Q: What does ML-r²SCAN+rVV10 give for Pt₂Si(101) (ThH2 type) covered by TiN(001) (remark: this method failed a lab check)?
A: The work of separation is 1.84 J/m^2.

Q: What does ML-r²SCAN+rVV10 give for W(110) on GeO2(110) (rutile structure) (remark: this method failed a lab check)?
A: The work of separation is 2.04 J/m^2.

Q: What does ML-r²SCAN+rVV10 give for RhSi(110) (FeSi type) covered by Zn(0001) (remark: this method failed a lab check)?
A: The work of separation is 1.70 J/m^2.

Task: estimate the ML-r²SCAN+rVV10 result for W(110) on Bi2O3(−101) (bismite structure) (remark: this method failed a lab check).
Answer: work of separation 2.29 J/m^2

Task: estimate the ML-r²SCAN+rVV10 result for RuAl(110) on TiO2-ended BaTiO3(001) (cubic perovskite structure) (remark: this method failed a lab check).
Answer: work of separation 1.97 J/m^2

Q: What does ML-r²SCAN+rVV10 give for CuPd(110) on Al2O3(01−12) (corundum structure) (remark: this method failed a lab check)?
A: The work of separation is 1.36 J/m^2.

Q: What does ML-r²SCAN+rVV10 give for Ta₃N₅(011) (pseudobrookite type) covered by Cd(0001) (remark: this method failed a lab check)?
A: The work of separation is 0.70 J/m^2.

Task: estimate the ML-r²SCAN+rVV10 result for PtSi(111) (MnP type) covered by Al₃Sc(111) (remark: this method failed a lab check).
Answer: work of separation 2.59 J/m^2

Task: estimate the ML-r²SCAN+rVV10 result for MoSi₂(001) (molybdenum disilicide type) covered by Cu(001) (remark: this method failed a lab check).
Answer: work of separation 3.39 J/m^2

Task: estimate the ML-r²SCAN+rVV10 result for MgO(001) (rock salt type) covered by Sb(0001) (remark: this method failed a lab check).
Answer: work of separation 0.31 J/m^2

Q: What does ML-r²SCAN+rVV10 give for CuZn(110) on ZnO(10−10) (wurtzite structure) (remark: this method failed a lab check)?
A: The work of separation is 1.44 J/m^2.

Q: What does ML-r²SCAN+rVV10 give for MoO₃(100) (molybdite type) covered by Cd(0001) (remark: this method failed a lab check)?
A: The work of separation is 0.64 J/m^2.